Surrogate-model predictions

* cubic CaF2 (111) with a hexagonal Zr (10-10) overlayer: ML-r²SCAN+rVV10 (remark: this method failed a lab check: work of separation) work of separation 0.95 J/m²
* cubic Cr (100) with an orthorhombic V3B4 (001) overlayer: ML-r²SCAN+rVV10 work of separation 6.55 J/m²
* cubic FeCo (110) with a cubic Co2MnSi (111) overlayer: ML-r²SCAN+rVV10 work of separation 4.38 J/m²
* cubic ZrW2 (111) with a tetragonal ZrH2 (101) overlayer: ML-r²SCAN+rVV10 work of separation 3.33 J/m²
* trigonal CaMg2N2 (0001) with a cubic LaCd (111) overlayer: ML-r²SCAN+rVV10 (remark: this method failed a lab check: work of separation) work of separation 1.25 J/m²
* Rh(001) on ZnTiO3(10−14) (ilmenite structure): ML-r²SCAN+rVV10 (remark: this method failed a lab check: a work of adhesion's change between two substrates) work of separation 1.57 J/m²
* Pm-3m AuZn(111) on P41212 TeO2(110): ML-r²SCAN+rVV10 (remark: this method failed a lab check: work of separation) work of separation 0.98 J/m²
* Im-3m W(110) on P63/mmc Tc(10-11): ML-r²SCAN+rVV10 work of separation 5.96 J/m²
* cubic LaS (100) with a hexagonal YSi2 (10-10) overlayer: ML-r²SCAN+rVV10 work of separation 1.53 J/m²
* cubic CaS (100) with a cubic LaRu2 (111) overlayer: ML-r²SCAN+rVV10 (remark: this method failed a lab check: work of separation) work of separation 1 J/m²
* Fm-3m CoSi2(111) on Fm-3m Rh(100): ML-r²SCAN+rVV10 work of separation 4.71 J/m²
* cubic Ca3BiN (110) with a tetragonal SnO2 (110) overlayer: ML-r²SCAN+rVV10 work of separation 1.78 J/m²
* tetragonal PrOI (001) with a rhombohedral Ba3P2O8 (0001) overlayer: ML-r²SCAN+rVV10 work of separation 0.21 J/m²
* hexagonal Er (0001) with a cubic NdCd (110) overlayer: ML-r²SCAN+rVV10 work of separation 2.19 J/m²
* orthorhombic OsSb2 (010) with a tetragonal Co2B (101) overlayer: ML-r²SCAN+rVV10 (remark: this method failed a lab check: work of separation) work of separation 2.3 J/m²
* trigonal Ge2Sb2Te5 (0001) with a hexagonal YGa2 (10-11) overlayer: ML-r²SCAN+rVV10 (remark: this method failed a lab check: work of separation) work of separation 0.77 J/m²
* Cmc21 BaZnF4(110) on Fm-3m MgO(100): ML-r²SCAN+rVV10 work of separation 0.85 J/m²
* tetragonal Na2HgO2 (001) with an orthorhombic NiGe (001) overlayer: ML-r²SCAN+rVV10 (remark: this method failed a lab check: work of separation) work of separation 0.62 J/m²
* monoclinic HfTe3 (001) with an orthorhombic Hf3AlN (001) overlayer: ML-r²SCAN+rVV10 work of separation 2.02 J/m²
* cubic Ca (110) with an orthorhombic ScGe2 (001) overlayer: ML-r²SCAN+rVV10 work of separation 1.97 J/m²
* cubic ScB12 (110) with a TiSi2 (021) (Cmcm) overlayer: ML-r²SCAN+rVV10 work of separation 2.92 J/m²
* hexagonal BN (0001) with a cubic Mo3Si (111) overlayer: ML-r²SCAN+rVV10 (remark: this method failed a lab check: work of separation) work of separation 0.87 J/m²
* Fm-3m Ir2P(110) on P4/n SrBr2(001): ML-r²SCAN+rVV10 (remark: this method failed a lab check: work of separation) work of separation 0.69 J/m²
* cubic Na2Te (110) with a cubic ZnSe2 (110) overlayer: ML-r²SCAN+rVV10 work of separation 0.61 J/m²
* P63/mmc TlInS2(0001) on Pnma TlF3(101): ML-r²SCAN+rVV10 work of separation 0.92 J/m²
* cubic NdCd (110) with a cubic YP (100) overlayer: ML-r²SCAN+rVV10 work of separation 1.39 J/m²
* Fd-3m Pd13Te3(100) on Cmcm TaB(010): ML-r²SCAN+rVV10 work of separation 5.46 J/m²
* I4/mmm Gd2BiO2(001) on F-43m GaAs(110): ML-r²SCAN+rVV10 (remark: this method failed a lab check: work of separation) work of separation 1.77 J/m²
* tetragonal Zr2Ni (110) with a cubic TmTl (111) overlayer: ML-r²SCAN+rVV10 work of separation 3.2 J/m²
* CuZn (110)/N-ended Ta2N (−12−11) (ε-Fe2N structure): ML-r²SCAN+rVV10 (remark: this method has passed no lab check, and failed one on pairs that react) work of separation 2.64 J/m²
* tetragonal Li2CN2 (101) with an orthorhombic Si2N2O (010) overlayer: ML-r²SCAN+rVV10 work of separation 1.66 J/m²
* P3121 AlAsO4(01-12) on P42/mnm ZnSb2O6(101): ML-r²SCAN+rVV10 work of separation 1.51 J/m²